Q: What does ML-DFT-r2SCAN give for Ag2GaCa8 (space group Immm)?
A: The enthalpy of formation is -0.17 eV atom⁻¹.

Q: What does ML-r2SCAN+rVV10 give for Si3N4(10−10) (β-silicon nitride type) covered by Ir(111) (remark: this method failed a lab check)?
A: The interfacial cleavage energy is 2.42 J m⁻².